Estimates for ideal, clean interfaces

| crystal | method | remark | interface separation energy [J m-2] |
|---|---|---|---|
| Pa-3 PdAs2(110) on Pm-3m Na3OCl(110) | ML-r²SCAN+rVV10 | this method failed a lab check: work of separation | 0.96 |
| dicalcium silicide (100) with a disilicon dinitride oxide (010) overlayer | ML-r²SCAN+rVV10 | - | 2.54 |